Estimates, from a fitted model

For each compound: ML-estimated band-gap energy [eV]; ML-estimated formation enthalpy [eV per atom]; ML-estimated tensile modulus [GPa]; ML-estimated fusion temperature [K]; ML-estimated coefficient of linear thermal expansion [×10⁻⁶ K⁻¹]
DyP2BiO8 is 4.4 -2.7 118 1500 9
CCeLi3O7S is 3.8 -2.4 85 1100 16
In0.7Ga0.3Se (P-6m2) is 1.5 -0.64 40.9 1100 10
AgC3S6Sr is 2.6 -0.38 24.9 750 21
Ba5B4Te4S7 is 2.5 -1.4 35.2 1200 15
Na1.2Cu4.8As4S9 is 1.8 -0.36 56 820 14
Mg0.04Zn0.96P2 (P41212) is 2.1 -0.37 103 1200 7.4
Ca2F2S3Sn is 2.4 -2.3 69 1200 18
Li3Se3Y is 2.7 -1.7 65 1400 19
CdCo2O6P2 is 3.3 -1.9 102 1300 10
O22Sr2Ti13 is 0.32 -3.2 209 2100 11
Zr3.6Ge0.4O7 is 4.8 -3.6 217 2300 7.8
SrLa1.97Tl0.03Ti3O10 is 3.3 -3.5 196 1900 11
RbSe2Tm is 3.2 -2.0 62 1700 16
AgSrTe3Tm is 1.5 -1.3 52 1400 15
Ag2GeO0.5S2.5 is 2.0 -0.41 39.6 930 9
Fe2Nb3O21Sc3Sr6 is 2.3 -3.2 206 2100 7.8
Co2.88Ni0.12O4 is 1.4 -1.3 196 1800 9
Al2EuS7SnZn is 2.5 -1.3 54 1300 9
Cu2O0.8S0.2 is 2.2 -0.54 29.5 1400 3.8
Cr2Zn0.35Cu0.65O4 is 2.1 -2.1 185 2000 6.9
Al6C4CaN4 is 2.1 -0.80 246 2000 6.5
Ga1.2Cu0.52Se2.48 is 1.4 -0.63 62 1200 10
Ca0.08Sr0.92Ta2Bi2O9 is 4.1 -2.6 149 1700 8